Machine-learning estimates for known or invented materials

formula & symmetry & method & estimated bandgap energy [eV] \\
\hline
Fr2Ca3PdF12 & R-3m & ML-r²SCAN+U & 2.84 \\